Rough figures, taken from calculations and perturbed at random

compound & space group & case & method & remark & +5/+4 thermodynamic level below the CBM [eV] \\
\hline
cubic Y2O3 & Ia-3 & N_O-H_i pair & approximate HSE06 & the host may rearrange around N_O–H_i(+5); N_O–H_i(+5) may not be converged & 4.82 \\